Properties predicted by machine learning.

[ML-r2SCAN meta-GGA] amorphous Fe66Si27O7 at 3.077 g/cm³ (remark: a learned potential made the glass): ε(0) = 15
[ML-r2SCAN meta-GGA] aluminum magnesium lanthanum niobium oxide glass (Al0.61Mg0.25La0.1Nb0.04O1.415) (remark: a learned potential made the glass): ε(0) = 11
[ML-r2SCAN meta-GGA] amorphous Si57Mo35B8 oxide (remark: a learned potential made the glass): ε(0) = 5.9
[ML-r2SCAN meta-GGA] Te-Sn-Se glass (26 at.% Sn and 25 at.% Se, balance Te) (remark: a learned potential made the glass): ε(0) = 30
[ML-r2SCAN meta-GGA] lanthanum tantalum silicon oxide glass (La0.65Ta0.28Si0.07O1.815) (remark: a learned potential made the glass): ε(0) = 22
[ML-r2SCAN meta-GGA] Se-P-S glass (31 at.% P and 19 at.% S, balance Se) (remark: a learned potential made the glass): ε(0) = 9
[ML-r2SCAN meta-GGA] amorphous Hf87Si7Mg6 oxide (remark: a learned potential made the glass): ε(0) = 18
[ML-r2SCAN meta-GGA] amorphous Sc76Te24 oxynitride with 45% N (remark: a learned potential made the glass): ε(0) = 24
[ML-r2SCAN meta-GGA] Y29.5La15.9O27.3N27.3 glass (remark: a learned potential made the glass): ε(0) = 24
[ML-r2SCAN meta-GGA] Si29Al9.7O38.6N22.7 glass (remark: a learned potential made the glass): ε(0) = 6.6
[ML-r2SCAN meta-GGA] amorphous Te69La27B4 oxide (remark: a learned potential made the glass): ε(0) = 18
[ML-r2SCAN meta-GGA] amorphous Sn62Zr16Al14Ge8 oxide (remark: a learned potential made the glass): ε(0) = 14
[ML-r2SCAN meta-GGA] Si24.4B13.8O46.3N15.4 glass (remark: a learned potential made the glass): ε(0) = 4.4
[ML-r2SCAN meta-GGA] Si-Al-O glass (cation ratio Si:Al = 78:22) (remark: a learned potential made the glass): ε(0) = 4.3
[ML-r2SCAN meta-GGA] Si28Zr6Ca6O31.8N28.2 glass (remark: a learned potential made the glass): ε(0) = 10
[ML-r2SCAN meta-GGA] amorphous Si62Co38 oxynitride with 48% N (remark: a learned potential made the glass): ε(0) = 9